YLuO3/Sr0.5Pb0.5Zr0.5Ge0.5O3 on SrTiO3(001)
functional: an ML model of a dielectric-dependent hybrid + spin-orbit coupling
remark: this method failed a lab check
valence-band offset (first layer minus the second layer): -0.09 eV

La0.5Y0.5ScO3/SrTiO3 heterojunction, coherently strained to (001)-oriented SrZrO3
functional: an ML model of a dielectric-dependent hybrid + spin-orbit coupling
remark: this method failed a lab check
valence-band offset (first layer minus the second layer): -0.49 eV